# Surrogate-model predictions for real and hypothetical materials (not first-principles results)

When triclinic Ga6GeS10 [P1] is calculated with ML-r2SCAN+rVV10, the distance to the next valence band is 0.284 eV.
We ran ML-r²SCAN on monoclinic AuSc2NpO8 [C2/m] and found that its distance to the next valence band is 0.359 eV.
When tetragonal SrDyAlO4 [I4mm] is calculated with ML-r2SCAN+rVV10, the distance to the next valence band is 0.128 eV.
When cubic Tl4MgCl6 [Im-3m] is calculated with ML-r2SCAN+rVV10, the distance to the next valence band is 0.090 eV.
When triclinic Ag2Se4O11 [P-1] is calculated with ML-r²SCAN, the distance to the next valence band is 0.024 eV.
When monoclinic K3YScBiSe6 [C2/m] is calculated with ML-r2SCAN+rVV10, the distance to the next valence band is 0.148 eV.
We ran ML-r²SCAN on ScCa3As3 [Pnma] and found that its distance to the next valence band is 0.002 eV.
We ran ML-r2SCAN+rVV10 on trigonal YInTe3 [P3m1] and found that its distance to the next valence band is 0.003 eV.